formula & symmetry & functional & phonon-limited resistivity at 300 K [μΩ cm] \\
\hline
niobium vanadium gold carbide (Nb$_{2}$V$_{6}$AuC$_{5}$) & P6$_{3}$/m, #176 & ML-DFT-r2SCAN & 66 \\
barium rhodium oxide (Ba$_{4}$RhO) & Cmcm, #63 & ML-DFT-r2SCAN & 79 \\
strontium ruthenium oxide (SrRuO$_{3}$) & Pnma, #62 & ML-DFT-PBEsol & 58 \\
intermetallic CrPd$_{3}$ & I4/mmm, #139 & ML-PBEsol + SOC & 41 \\
Y3Ru2Ge3 & Cmcm & ML-DFT-r2SCAN & 77 \\
Ca4Zr4SiSnPb6 & Pmmm & ML-DFT-r2SCAN & 43 \\
strontium aluminum silicide (Sr$_{3}$Al$_{4}$Si$_{2}$) & C2/m, #12 & ML-DFT-r2SCAN & 61 \\
copper zinc germanide (Cu$_{8}$ZnGe$_{2}$) & Immm, #71 & ML-DFT-r2SCAN & 9 \\
thorium germanide (Th$_{5}$Ge$_{3}$) & P31m, #157 & ML-DFT-r2SCAN & 93 \\
yttrium ruthenium silicide (YRuSi$_{2}$) & P2$_{1}$/m, #11 & ML-DFT-r2SCAN & 32 \\
Fe5CoNi6Ge & R3m & ML-DFT-PBEsol & 8 \\
intermetallic YbLa$_{2}$ & P6$_{3}$/mmc, #194 & ML-DFT-r2SCAN & 81 \\
chromium nickel arsenide (CrNi$_{3}$As$_{4}$) & Pm, #6 & ML-DFT-r2SCAN & 41 \\
intermetallic Rb$_{2}$Zn$_{3}$ & Immm, #71 & ML-PBEsol + SOC & 43 \\
Sc$_{2}$Ti$_{6}$Mn$_{5}$Ru$_{5}$Pt$_{6}$ & Immm, #71 & ML-DFT-r2SCAN & 58 \\
intermetallic Fe$_{15}$Mg & Pm$\bar{3}$m, #221 & ML-DFT-PBEsol & 16 \\
Zr$_{2}$Al$_{5}$PB$_{2}$ & P4/mbm, #127 & ML-DFT-r2SCAN & 36 \\
LiZnSi & P-6m2 & ML-DFT-r2SCAN & 15 \\
intermetallic La$_{2}$AlSn & Amm2, #38 & ML-DFT-r2SCAN & 80 \\
intermetallic SrSc & R$\bar{3}$m, #166 & ML-DFT-PBEsol & 84 \\
HoSn6GeB4S & P-6 & ML-DFT-r2SCAN & 25 \\
zirconium boride (ZrB$_{2}$) & P6/mmm, #191 & ML-DFT-r2SCAN & 6 \\
intermetallic ScCuAg & P4/nmm, #129 & ML-PBEsol + SOC & 14 \\
intermetallic SrCaBi & R3m, #160 & ML-DFT-PBEsol & 77 \\